Within ML-r²SCAN+rVV10, a neutral tellurium vacancy defect (Vac_Te) in CuIn2AsTe2 in I-4m2 (tellurium chemical potential at its upper limit) is found to have a defect formation enthalpy ΔH_f of 2.44 eV.
Within ML-r²SCAN+rVV10 with HSE06 band edges, a hexagonal ZnO(10-10)/tetragonal CuGaSe2(103) heterostructure is found to have a valence-band offset (ZnO minus CuGaSe2) of -1.75 eV.
Within ML-r²SCAN, a SrAu2Al(110) slab in Pnma is found to have a surface energy γ of 0.81 J/m².
Within ML-r²SCAN with HSE06 band edges, TaB on InP(110) (remark: this method failed a lab check) is found to have a Schottky barrier Φ_n of 0.33 eV.
TaO2N in P212121 was studied in ML-r²SCAN, where its formation enthalpy equals -2.12 eV/atom.
Within ML-r²SCAN, the a-SiO2/a-HfO2 heterostructure with a ternary oxide interlayer of 75 cation% Ce and 25 cation% Ga (remark: a learned potential made the glass; this method failed a lab check; the HfO2 is largely crystalline) is found to have a threshold-voltage change (ΔV_TH) of -0.407 V.
a crystalline BaTc electrode on amorphous Al2O3, interfacial oxygen 7 nm⁻² was studied in ML-r²SCAN (remark: a learned potential made the glass; this method failed a lab check), where its gate electrode EWF equals 3.08 eV.
Within ML-DD-r²SCANH with spin-orbit coupling, ordered Mg0.5Cd0.5Se in P1 is found to have a predicted electronic band gap of 3.08 eV.
Within ML-r²SCAN, La2Ti3Y in P3m1 is found to have a bulk modulus B_0 of 46.2 GPa.
BiV2S4 in R-3m was studied in ML-r²SCAN, where its formation enthalpy equals -0.90 eV/atom.
Sr3Ta4Nb2Ni6O24 in C2/c was studied in ML-r²SCAN, where its electron effective mass equals 2.65 m_e.
Within ML-r²SCAN with HSE06 band edges, RhSb/Ge(100) (remark: this method failed a lab check) is found to have a Schottky barrier Φ_n of 0.67 eV.